Estimated by a model fitted to DFT

Compound	Symmetry	Case	Method	Remark	Result
hafnia	Pca2$_{1}$, no. 29	lutetium substituting for hafnium complexed with fluorine substituting for oxygen	ML-predicted HSE	-	binding energy (positive if they attract) (Fermi level at the host's own trapped hole's level) 0.11 eV
gallium(III) arsenide	-	lithium interstitial defect complexed with a beryllium interstitial defect	ML-HSE	shallow levels aren't counted	transition level above valence band (+3/+1) 0.58 eV
sinoite (disilicon dinitride oxide)	-	native oxygen interstitial complexed with scandium substituting for silicon	estimated HSE	shallow levels aren't counted	transition level above valence band (0/-1) 1.57 eV
carbon	Fd$\bar{3}$m, no. 227	oxygen interstitial defect complexed with a substitutional zinc dopant	ML-estimated HSE	shallow levels aren't counted	transition level above valence band (+1/0) 0.78 eV